tetragonal YMg11 (I41/amd) by ML-r²SCAN => imaginary dielectric function ε_2 (interband only) at 3 eV 6.34
CrNi3 (Pm-3m) by ML-r²SCAN => imaginary dielectric function ε_2 (interband only) at 3 eV 17.4
rhombohedral BaCa2NiSn2Pt2 (R3m) by ML-r²SCAN+rVV10 => imaginary dielectric function ε_2 (interband only) at 3 eV 6.87
orthorhombic LaP2 (Immm) by ML-r²SCAN+rVV10 => imaginary dielectric function ε_2 (interband only) at 3 eV 11.0
monoclinic Rh2Zn6Ga (C2/m) by ML-r²SCAN => imaginary dielectric function ε_2 (interband only) at 3 eV 14.6
orthorhombic SrCaAgGa (Amm2) by ML-r²SCAN => imaginary dielectric function ε_2 (interband only) at 3 eV 4.62
tetragonal SmAu2Al2 (P4/nmm) by ML-r²SCAN => imaginary dielectric function ε_2 (interband only) at 3 eV 10.4
Ba4Ca4Fe5B2N (I4/mmm) by ML-r²SCAN => imaginary dielectric function ε_2 (interband only) at 3 eV 7.00
orthorhombic MgCuSe2 (Cmmm) by ML-r²SCAN+rVV10 => imaginary dielectric function ε_2 (interband only) at 3 eV 1.56
Sr2RhMg (P-4m2) by ML-r²SCAN => imaginary dielectric function ε_2 (interband only) at 3 eV 6.36
hexagonal Sr5Al5Si (P-6m2) by ML-r²SCAN => imaginary dielectric function ε_2 (interband only) at 3 eV 12.9
hexagonal CaLa2Au6 (P6/mmm) by ML-r²SCAN => imaginary dielectric function ε_2 (interband only) at 3 eV 7.05
trigonal Sc4Ta3Fe8Rh (P3m1) by ML-r²SCAN => imaginary dielectric function ε_2 (interband only) at 3 eV 17.7
Au3SnTe3 (R-3) by ML-r²SCAN+rVV10 => imaginary dielectric function ε_2 (interband only) at 3 eV 16.6
orthorhombic CrAu14Sn (Amm2) by ML-r²SCAN => imaginary dielectric function ε_2 (interband only) at 3 eV 8.7
hexagonal Hf2PdZn3 (P6/mmm) by ML-r²SCAN => imaginary dielectric function ε_2 (interband only) at 3 eV 10.7